Estimated by a model fitted to DFT

Q: What does estimated r2SCAN+rVV10 give for LaRh (010) on a NdCd (110) substrate?
A: The work of separation W_sep is 1.5 J m-2.